Predictions of a model fitted to DFT

LaGa13Pt21Au (No. 8)
functional: ML-r2SCAN meta-GGA
lowest plasmon energy: 16 eV

V3Lu8Al (No. 156)
functional: ML-r2SCAN meta-GGA
lowest plasmon energy: 14 eV

SrYPt2Ga2 (No. 164)
functional: ML-r2SCAN meta-GGA
lowest plasmon energy: 12 eV

Y8Mg21Al10In9Si15 (P4mm)
functional: ML-r2SCAN meta-GGA
lowest plasmon energy: 14 eV

Ni5Ga4Al (No. 123)
functional: ML-r2SCAN meta-GGA
lowest plasmon energy: 17 eV

SrLa2SnC (No. 123)
functional: ML-r2SCAN meta-GGA
lowest plasmon energy: 11 eV

Au14InBi (P4/mmm)
functional: ML-r2SCAN meta-GGA
lowest plasmon energy: 13 eV

HoAgSn (No. 186)
functional: ML-r2SCAN meta-GGA
lowest plasmon energy: 13 eV